## amorphous silicon-carbon (56 at.% Si and 44 at.% C, 2.644 g/cc)
ML-DFT (r2SCAN) results
remark: a learned potential made the glass
static relative permittivity: 14.6

## amorphous La68Sr27Si5 oxide
ML-DFT (r2SCAN) results
remark: a learned potential made the glass
static relative permittivity: 22.0

## a-Se0.93B0.07
ML-DFT (r2SCAN) results
remark: a learned potential made the glass
static relative permittivity: 8.0

## amorphous Bi33K32Si18Ti17 oxide
ML-DFT (r2SCAN) results
remark: a learned potential made the glass
static relative permittivity: 13.1

## amorphous Zr61Ti31Pb5Hf3 oxide
ML-DFT (r2SCAN) results
remark: a learned potential made the glass
static relative permittivity: 25.3

## amorphous tin indium oxide (In/(Sn+In) = 0.38)
ML-DFT (r2SCAN) results
remark: a learned potential made the glass
static relative permittivity: 15.3

## a-Ta0.74Ti0.26Ox
ML-DFT (r2SCAN) results
remark: a learned potential made the glass
static relative permittivity: 21.3

## amorphous zinc silicon oxynitride (Zn0.56Si0.44O0.647N0.529)
ML-DFT (r2SCAN) results
remark: a learned potential made the glass
static relative permittivity: 10.1

## a-Se0.82B0.18
ML-DFT (r2SCAN) results
remark: a learned potential made the glass
static relative permittivity: 7.7

## amorphous Al53B18Si16Mg13 oxynitride with 56% N
ML-DFT (r2SCAN) results
remark: a learned potential made the glass
static relative permittivity: 8.8

## a-Se0.4Sn0.29Ge0.16Sb0.15
ML-DFT (r2SCAN) results
remark: a learned potential made the glass
static relative permittivity: 33.8

## a-Si0.53La0.34Ti0.13Ox
ML-DFT (r2SCAN) results
remark: a learned potential made the glass
static relative permittivity: 12.3